A fitted model's guesses for known or invented materials (not calculations):

Calculations on Ca3InCl3F6 [P63/m] with ML-DFT (r2SCAN) yield a polaron binding energy for electrons of 171 meV. Calculations on Mg2O(WO4) [C2/m] with ML-DFT (r2SCAN) yield a polaron binding energy for electrons of 363 meV. With ML-DFT (r2SCAN), we obtain for YCoS3 [Pnma] a polaron binding energy for electrons of 21 meV. With ML-DFT (r2SCAN), we obtain for Ba2La3YO8 [R3m] a polaron binding energy for electrons of 146 meV. With ML-DFT (r2SCAN), we obtain for Y2TiO5 [Cmc21] a polaron binding energy for electrons of 383 meV. Calculations on Cs2Te [Fm-3m] with ML-r2SCAN+rVV10 and r2SCAN yield a polaron binding energy for electrons of 26 meV. With ML-DFT (r2SCAN), we obtain for Na3GaS3 [P21/m] a polaron binding energy for electrons of 65 meV. Calculations on ordered MgTe0.5Se0.5 [P3m1] with ML-r2SCAN+rVV10 and r2SCAN yield a polaron binding energy for electrons of 25 meV. Calculations on ZnSnF6 (zinc hexafluorostannate) [Fm-3m] with ML-DFT (r2SCAN) yield a polaron binding energy for electrons of 186 meV. Calculations on Ag3Ni2Cl7 [I4/mmm] with ML-DFT (r2SCAN) yield a polaron binding energy for electrons of 104 meV. With ML-DFT (r2SCAN), we obtain for Mg4As6ON12 [I-43m] a polaron binding energy for electrons of 75 meV. Calculations on SrLa2Se4 [Pnma] with ML-DFT (r2SCAN) yield a polaron binding energy for electrons of 48 meV. With ML-DFT (r2SCAN), we obtain for CsAu (cesium auride) [Pm-3m] a polaron binding energy for electrons of 16 meV. Calculations on AgBiSe2 (silver bismuth selenide) [Fd-3m] with ML-DFT (r2SCAN) yield a polaron binding energy for electrons of 8 meV. With ML-r2SCAN+rVV10 and r2SCAN, we obtain for CaCdSe2 [Cm] a polaron binding energy for electrons of 25 meV. With ML-DFT (r2SCAN), we obtain for Cs2KCd3PCl2O12 [P-1] a polaron binding energy for electrons of 133 meV. Calculations on Cs2MnSe2 [Pccm] with ML-r2SCAN+rVV10 and r2SCAN yield a polaron binding energy for electrons of 35 meV. Calculations on Ba2Bi2O5 [P21/c] with ML-DFT (r2SCAN) yield a polaron binding energy for electrons of 114 meV. Calculations on Ba5AsPO10 [P-1] with ML-DFT (r2SCAN) yield a polaron binding energy for electrons of 153 meV. With ML-DFT (r2SCAN), we obtain for Ba7Tl2Se6F8 [C2/m] a polaron binding energy for electrons of 67 meV. Calculations on Ag2SiTe2Se [Cmc21] with ML-DFT (r2SCAN) yield a polaron binding energy for electrons of 4 meV. Calculations on ordered ZnTe0.5Se0.5 [Cm] with ML-r2SCAN+rVV10 and r2SCAN yield a polaron binding energy for electrons of 8 meV. With ML-r2SCAN+rVV10 and r2SCAN, we obtain for PdSiSe3 [Pnnm] a polaron binding energy for electrons of 8 meV. With ML-DFT (r2SCAN), we obtain for Y3PO3 [C2/m] a polaron binding energy for electrons of 141 meV. With ML-r2SCAN+rVV10 and r2SCAN, we obtain for Bi2TeAt2S [P212121] a polaron binding energy for electrons of 15 meV. Calculations on K2Pt(CN)4I2 [P21/c] with ML-DFT (r2SCAN) yield a polaron binding energy for electrons of 74 meV. Calculations on Cu3SnPo3O11 [P-1] with ML-DFT (r2SCAN) yield a polaron binding energy for electrons of 171 meV. With ML-r2SCAN+rVV10 and r2SCAN, we obtain for TcO3Cl [P21/c] a polaron binding energy for electrons of 195 meV. Calculations on GdCu2ScO2Se2 [P4mm] with ML-DFT (r2SCAN) yield a polaron binding energy for electrons of 88 meV. Calculations on GaNbO4 (gallium niobate) [Pnc2] with ML-DFT (r2SCAN) yield a polaron binding energy for electrons of 296 meV. With ML-DFT (r2SCAN), we obtain for AlTaO4 [Pnc2] a polaron binding energy for electrons of 334 meV. With ML-r2SCAN+rVV10 and r2SCAN, we obtain for K2LiGaSb2 [Ibam] a polaron binding energy for electrons of 18 meV.